Predictions of a model fitted to DFT for known or invented materials:

Within ML-r²SCAN+rVV10, I4/mcm Nb5Ge3(211) on C2/c Ta2O5(110), fit 3 (remark: this method failed a lab check) is found to have a work of separation of 1.9 J/m².
Within ML-r²SCAN+rVV10, the rhombohedral RbNdO$_{2}$(0001)/rhombohedral B$_{6}$As(0001) interface, coincidence cell 3 (remark: this method failed a lab check) is found to have a work of separation of 0.4 J/m².
Pmn21 Ag3PSe4(010) on R-3m RbLuO2(10-14) was studied in ML-r²SCAN+rVV10 (remark: this method failed a lab check), where its work of separation equals 0.5 J/m².
the palmierite-type Ba$_{3}$V$_{2}$O$_{8}$(01$\bar{1}$2)/orthorhombic Sb$_{2}$Se$_{3}$(100) interface was studied in ML-r²SCAN+rVV10 (remark: this method failed a lab check), where its work of separation equals 0.4 J/m².
Within ML-r²SCAN+rVV10, the hexagonal ZnO(11$\bar{2}$0)/TiO$_{2}$(100) (P4$_{2}$/mnm) interface (remark: this method failed a lab check) is found to have a work of separation of 1.1 J/m².
Within ML-r²SCAN+rVV10, Pnma YScO3(100) on P63mc GaN(11-20) (remark: this method failed a lab check) is found to have a work of separation of 2.1 J/m².
Within ML-r²SCAN+rVV10, the hexagonal WB$_{2}$(0001)/rhombohedral CuGaO$_{2}$(01$\bar{1}$2) interface (remark: this method failed a lab check) is found to have a work of separation of 2.8 J/m².
the orthorhombic InOF(100)/tetragonal Zr$_{2}$Si(101) interface was studied in ML-r²SCAN+rVV10 (remark: this method failed a lab check), where its work of separation equals 3.2 J/m².
Within ML-r²SCAN+rVV10, the cubic NaCl(100)/cubic KHgF$_{3}$(100) interface (remark: this method failed a lab check) is found to have a work of separation of 0.8 J/m².
Within ML-r²SCAN+rVV10, P63/mmc Mg(0001) on P-3m1 Co2AlSi2(11-20) (remark: this method failed a lab check) is found to have a work of separation of 2.1 J/m².
the orthorhombic Ti$_{9}$Se$_{2}$(100)/cubic GaAs(111)A interface, coincidence cell 2 was studied in ML-r²SCAN+rVV10 (remark: this method failed a lab check), where its work of separation equals 2.5 J/m².
P4/mmm Sr2Nb5O9(001) on Pnma SrCaGe(100) was studied in ML-r²SCAN+rVV10 (remark: this method failed a lab check), where its work of separation equals 1.5 J/m².
Within ML-r²SCAN+rVV10, the cubic GaSb(110)/tetragonal ZnSnP$_{2}$(101) interface (remark: this method failed a lab check) is found to have a work of separation of 0.9 J/m².
the cubic ZnS(100)/trigonal Si$_{3}$N$_{4}$(10$\bar{1}$0) interface was studied in ML-r²SCAN+rVV10 (remark: this method failed a lab check), where its work of separation equals 1.9 J/m².
Within ML-r²SCAN+rVV10, Pnma GeSe(100) on P21/m HfSe3(001) (remark: this method failed a lab check) is found to have a work of separation of 0.3 J/m².
Within ML-r²SCAN+rVV10, the cubic CsPbCl$_{3}$(100)/cubic BAs(110) interface (remark: this method failed a lab check) is found to have a work of separation of 0.5 J/m².